Estimated by a model fitted to DFT

P-62m Pt2Ge(11-21) on Fm-3m Rh(100)
functional: estimated r2SCAN+rVV10
ideal work of separation (W$_{sep}$): 3.83 J/m^2

film of fcc Pd (111) on tetragonal Hf$_3$Si$_2$ (110)
functional: estimated r2SCAN+rVV10
ideal work of separation (W$_{sep}$): 5.46 J/m^2

film of cubic Ba$_3$SnO (110) on CsCl-type NdCd (110)
functional: estimated r2SCAN+rVV10
ideal work of separation (W$_{sep}$): 1.05 J/m^2

film of cubic Mg$_3$NF$_3$ (100) on cubic BaSnO$_3$ (100)
functional: estimated r2SCAN+rVV10
ideal work of separation (W$_{sep}$): 3.17 J/m^2

I4/mcm Zr2Si(101) on Fm-3m Ni(110)
functional: estimated r2SCAN+rVV10
ideal work of separation (W$_{sep}$): 4.41 J/m^2

film of C15 MgCu$_2$ (100) on orthorhombic Sr$_2$Si (100)
functional: estimated r2SCAN+rVV10
remark: this method failed a lab check: work of separation
ideal work of separation (W$_{sep}$): 1.82 J/m^2

film of trigonal CaMg$_2$Sb$_2$ (0001) on rhombohedral Ba$_2$NF (01$\bar{1}$2)
functional: estimated r2SCAN+rVV10
ideal work of separation (W$_{sep}$): 0.71 J/m^2

film of fcc Ag (110) on double perovskite Ca$_3$WO$_6$ (010)
functional: estimated r2SCAN+rVV10
remark: this method failed a lab check: work of separation
ideal work of separation (W$_{sep}$): 0.97 J/m^2

P4/mmm NbRu(101) on I4/mcm Zr2Ni(211)
functional: estimated r2SCAN+rVV10
ideal work of separation (W$_{sep}$): 4.25 J/m^2

film of rhombohedral Ni$_3$S$_2$ (10$\bar{1}$1) on tetragonal ZrAl$_3$ (001)
functional: estimated r2SCAN+rVV10
ideal work of separation (W$_{sep}$): 2.51 J/m^2

CaTiO$_3$ (100) with a Pt (111) overlayer
functional: estimated r2SCAN+rVV10
remark: this method failed a lab check: a work of adhesion's change between two substrates
separation work: 1.11 J/m^2

film of orthorhombic Pd$_3$S (001) on fcc Co (111)
functional: estimated r2SCAN+rVV10
ideal work of separation (W$_{sep}$): 2.88 J/m^2

film of monoclinic HfZrO$_4$ (001) [ferroelectric hafnia (100)] on tetragonal CaO$_2$ (001)
functional: estimated r2SCAN+rVV10
ideal work of separation (W$_{sep}$): 0.88 J/m^2

film of cubic TiIr$_3$ (111) on rhombohedral Ni$_3$C (11$\bar{2}$3)
functional: estimated r2SCAN+rVV10
ideal work of separation (W$_{sep}$): 4.8 J/m^2

film of orthorhombic NiGe (001) on tetragonal CrO$_2$ (101)
functional: estimated r2SCAN+rVV10
ideal work of separation (W$_{sep}$): 1.61 J/m^2

film of hexagonal Nb$_4$AlC$_3$ (0001) on antifluorite Be$_2$C (111)
functional: estimated r2SCAN+rVV10
remark: this method failed a lab check: work of separation
ideal work of separation (W$_{sep}$): 4.15 J/m^2